CaCuSO (space group P3m1)
functional: ML-r2SCAN + spin-orbit coupling
CB spin-splitting coefficient α: 0.0998 eV Å

BaCs₂SiO₄ (space group P2₁/c)
functional: ML-r2SCAN + spin-orbit coupling
CB spin-splitting coefficient α: 0.0000 eV Å

Ta₄Cd₃O₁₂F₂ (space group R3̄m)
functional: ML-r2SCAN + spin-orbit coupling
CB spin-splitting coefficient α: 0.0000 eV Å

VRb₃O₂S₂ (space group Fmm2)
functional: ML-r2SCAN + spin-orbit coupling
CB spin-splitting coefficient α: 0.0555 eV Å

ZnPtO3 (space group Cmcm)
functional: ML-r2SCAN + spin-orbit coupling
CB spin-splitting coefficient α: 0.0000 eV Å

Rb₄As₂O₇ (space group P4)
functional: ML-r2SCAN + spin-orbit coupling
CB spin-splitting coefficient α: 0.0064 eV Å

CdPb₂O₂Cl₂ (space group R3m)
functional: ML-r2SCAN + spin-orbit coupling
CB spin-splitting coefficient α: 0.3484 eV Å

RbSc₃Cr₂O₁₄H₆ (space group R3̄m)
functional: ML-r2SCAN + spin-orbit coupling
CB spin-splitting coefficient α: 0.0000 eV Å

K₅AuSe₈ (space group P4̄2m)
functional: ML-r2SCAN + spin-orbit coupling
CB spin-splitting coefficient α: 0.1170 eV Å

barium fluoroiodide (BaIF) (space group P4/nmm)
functional: ML-r2SCAN + spin-orbit coupling
CB spin-splitting coefficient α: 0.0000 eV Å

AlCuSrS₃ (space group P2₁/m)
functional: ML-r2SCAN + spin-orbit coupling
CB spin-splitting coefficient α: 0.0000 eV Å

AuS₂H (space group P1̄)
functional: ML-r2SCAN + spin-orbit coupling
CB spin-splitting coefficient α: 0.0000 eV Å

C₅H₅BClF₄N (space group C2/c)
functional: ML-r2SCAN + spin-orbit coupling
CB spin-splitting coefficient α: 0.0000 eV Å

potassium tellurate (K₂TeO₄) (space group Pnma)
functional: ML-r2SCAN + spin-orbit coupling
CB spin-splitting coefficient α: 0.0000 eV Å

Sr₂ZnB₂O₆ (space group R3̄m)
functional: ML-r2SCAN + spin-orbit coupling
CB spin-splitting coefficient α: 0.0000 eV Å

Cs2NaLuI6 (space group Fm-3m)
functional: ML-r2SCAN + spin-orbit coupling
CB spin-splitting coefficient α: 0.0000 eV Å

Na2Y2TiSe4S2 (space group P2)
functional: ML-r2SCAN + spin-orbit coupling
CB spin-splitting coefficient α: 0.0788 eV Å

Rb₂U₃O₁₄Te₂ (space group P1̄)
functional: ML-r2SCAN + spin-orbit coupling
CB spin-splitting coefficient α: 0.0000 eV Å

silver cadmium iodide (Ag₂CdI₄) (space group I4̄)
functional: ML-r2SCAN + spin-orbit coupling
CB spin-splitting coefficient α: 0.0882 eV Å

C₁₅H₁₅NO₂ (space group P1̄)
functional: ML-r2SCAN + spin-orbit coupling
CB spin-splitting coefficient α: 0.0000 eV Å

BaTl₂Br₄ (space group C2/m)
functional: ML-r2SCAN + spin-orbit coupling
CB spin-splitting coefficient α: 0.0000 eV Å

CaK₆F₈ (space group R3̄)
functional: ML-r2SCAN + spin-orbit coupling
CB spin-splitting coefficient α: 0.0000 eV Å

Ga₄BaTe₇ (space group Pc)
functional: ML-r2SCAN + spin-orbit coupling
CB spin-splitting coefficient α: 0.3484 eV Å

GaInMg₂Te₅ (space group Cmc2₁)
functional: ML-r2SCAN + spin-orbit coupling
CB spin-splitting coefficient α: 0.3771 eV Å